Approximate values from a learned model for known or invented materials (not simulated directly).

Ni6AgHg6Pd2 in I-4; ML-r²SCAN; E_f: 0.10 eV per atom
1L Bi₂Te₃ in contact with PtTe; ML-r²SCAN+rVV10; unrelaxed interfacial cleavage energy: 0.31 J m⁻²
amorphous Mg-doped SiO₂ (17 cation % Mg); ML-r²SCAN (remark: a learned potential made the glass); formation energy per atom: -2.91 eV per atom
lutetium pyrosilicate in P4₃2₁2, V_Si⁰ defect, in the silicon-rich limit; ML-r²SCAN; formation energy E_f: 13.38 eV
BeF₂(101̄1)/CaO₂H₂(0001); ML-r²SCAN+rVV10 with HSE06 band edges; valence band offset (film relative to the substrate): -4.45 eV
TlZrF₇ in P2₁/c; ML-HSE; estimated bandgap energy: 5.33 eV
Ta₄NbIn₂Ga₆Sb₃O₃₂ in C2/c; ML-r²SCAN (remark: without LO-TO splitting); highest optical phonon frequency at Γ: 872 1/cm
Al3Pb on amorphous HfO2; ML-r²SCAN (remark: a learned potential made the glass); work of separation with slabs frozen at the interface geometry: 1.48 J m⁻²
YZn(110) deposited on Ta₂B(001), coincidence cell 3; ML-r²SCAN+rVV10 (remark: this method failed a lab check); W_sep: 3.46 J m⁻²
a-Si-W-Ge-Ti-O (cation ratio Si:W:Ge:Ti = 35:32:25:8); ML-r²SCAN with HSE06's shift (remark: a learned potential made the glass; this method failed a lab check); estimated Tauc gap: 4.44 eV
ZnHfTa2O8 in C2/c, (010) surface; ML-r²SCAN+rVV10; ionization potential (IP): 7.91 eV
a-Si-Mg-O (cation ratio Si:Mg = 54:46); ML-r²SCAN (remark: a learned potential made the glass); estimated band gap including tail states: 4.29 eV
a-Ge-Ga-W-O (cation ratio Ge:Ga:W = 61:21:18); ML-r²SCAN with HSE06's shift (remark: a learned potential made the glass; this method failed a lab check); estimated Tauc gap: 4.48 eV
(0 0 1) VRe₂Se₄ surface in P1, from the bulk band edges; ML-r²SCAN; ionization potential (IP): 5.15 eV
V₃Sb(100) deposited on cubic CdS(100); ML-r²SCAN+rVV10 (remark: this method failed a lab check); W_sep: 2.51 J m⁻²
(3 1 1) Ta₂TcOs surface in Fm3̄m; ML-r²SCAN; WF: 3.95 eV
Li11Pt4 in Fm-3m, Li migration by the interstitial mechanism, path: the easiest; ML-r²SCAN on a learned potential's paths; migration barrier: 0.23 eV
La₁₂Zr₂Ga₃Te₁₀Se₃ in P2/m; ML-r²SCAN+rVV10; E_f: -1.68 eV per atom
amorphous silicon-arsenic-tellurium-sulfur (4 at.% Si, 33 at.% As, 51 at.% Te and 12 at.% S); an ML model of a learned potential; ρ: 4.91 g cm⁻³
GeTeS₄ in P1; ML-r²SCAN+rVV10; modulus of rigidity (G): 8.9 GPa
MnMo₂Se₅ in Cmcm; ML-r²SCAN+rVV10; Drude plasma frequency: 0.95 eV
(101̄4) Ti₄PbC₃ surface in P6₃/mmc; ML-r²SCAN; WF: 3.56 eV
amorphous germanium-arsenic-selenium (18 at.% Ge, 21 at.% As and 61 at.% Se); ML-r²SCAN+rVV10 (remark: a learned potential made the glass); modulus of elasticity in tension: 15.2 GPa
Cu(AsF₆)F in Imma; ML-r²SCAN; modulus of rigidity (G): 9.9 GPa